Wherever a method is named below, the value is a machine-learned estimate of what it would give, not a calculation or measurement. Some random noise has been added.

Property: relaxed work of separation; system: Al(001)/Al-ended aluminium diboride-type AlB2(0001) with 1/4 ML of B between film and substrate (remark: not checked against measurements); surrogate r2SCAN value: about 1.7 J/m2.
The surrogate HSE06 value of the defect-pair binding energy for the nearest-neighbour pair of the Ni interstitial and a single Sn atom replacing Si in SiGe, ordered as zinc blende (the real alloy is random) (remark: all defects neutral) is 0.0 eV.
Applied to a single Zr atom replacing Si as a nearest neighbour of Fe at an interstitial site in SiO2 (P3221), surrogate HSE06 gives the association energy (energy released on pairing, with all species neutral) as 1.14 eV.
For the relaxed work of separation (impurity left on the energetically preferred surface) for tugarinovite-type MoO2(100) covered first with 1.3e15 atoms/cm² of S and then with Pd(001) (remark: this method has passed no lab check, and failed one on pairs that react), the surrogate r2SCAN+rVV10 value is 0.96 J/m².
The surrogate HSE06 value of the stepwise interstitial binding energy for a vacant site bordered by four Sn in substitutional positions in Si (Fd-3m) after capturing one F atom in an interstitial position (remark: all defects neutral) is 1.78 eV.
For one Ru atom in an interstitial position held at a vacancy with three Al on neighbouring lattice sites in Si, we find the surrogate HSE06 sequential binding energy (energy with which the preformed neutral cluster holds one further neutral interstitial) to be 2.9 eV.
In the case of the Bi_P substitutional defect with the S interstitial as its nearest neighbour in InP, the neutral binding energy (referenced to the two isolated neutral defects, positive if pairing is favoured) from surrogate HSE06 is 0.0 eV.
For interstitial Ni at the Ge(001) face beneath a layer of amorphous La2O3 (remark: an idealized interface; a learned potential made the glass), the best-site segregation energy (interface minus semiconductor interior) expected from surrogate r2SCAN is about -0.26 eV.
The entry for GaN with an interstitial W atom sitting right next to the Zn_i defect records the surrogate HSE06 binding energy (separated minus paired, all defects neutral) as 1.3 eV.
The surrogate HSE06 functional places the interstitial trapping energy for interstitial Fe added to a single In2V defect in Ge (remark: all defects neutral) at 1.7 eV.
The predicted neutral complex binding energy for an extra Ni atom between lattice sites and a substitutional Mo atom on neighbouring sites in germanium, using surrogate HSE06, is 1.2 eV.
Note that the surrogate HSE06 trapping energy (energy released when the neutral cluster binds one more neutral interstitial) for the Zr_i defect added to the dopant-decorated vacancy Sb2V in Ge is 1.9 eV.
Entry for tetragonal SrTiO3 with Re at a site normally held by Ti sitting right next to Sb on the O sublattice: surrogate HSE06 pair stabilization energy (energy saved by combining two neutral defects into a neutral complex) = about 0.9 eV.
Question: For the nearest-neighbour configuration of Sr on a host lattice site and a substitutional vanadium atom in Si (remark: all defects neutral), what is the defect-pair binding energy in surrogate HSE06? Answer: 3.0 eV.
The surrogate HSE06 result for the interstitial-to-cluster binding energy of a single Cl interstitial attached to a cluster of three Bi substituted next to a vacancy in Si (remark: all defects neutral) is 2.1 eV.
We consider a substitutional Sb atom in the interfacial region of CaBi2/Si(001) (remark: an idealized interface), for which the surrogate r2SCAN segregation energy per dopant atom is -2.08 eV.
Using surrogate r2SCAN+rVV10, we find that the work of separation for the interface between Sn(100) and V-ended V2AlC(0001) (211 MAX structure) containing S at an areal density of 11.3 nm^-2 (remark: this method has passed no lab check, and failed one on pairs that react) is 0.5 J/m2.
